Estimates from a network trained on simulations for known or invented materials.

ML-HSE06+SOC run on In0.5Al0.125Ga0.375As/In0.75Al0.25P on GaSb(110) (remark: this method failed a lab check) finished: electron barrier from the first layer into the second = 0.45 eV
ML-HSE06+SOC run on HgZnTe (Hg fraction 0.5625)/AlGaSb (Al fraction 0.6875), pseudomorphic on CdTe(001) (remark: this method failed a lab check) finished: electron barrier from the first layer into the second = 0.69 eV
ML-HSE06+SOC run on Zn0.875Cd0.125Se0.6875Te0.3125/CdS on Al0.0625Ga0.9375Sb(001) (remark: this method failed a lab check) finished: electron barrier from the first layer into the second = -0.48 eV
ML-HSE06+SOC run on In0.5Al0.5As/InP on InAs(001) (remark: this method failed a lab check) finished: electron barrier from the first layer into the second = -0.16 eV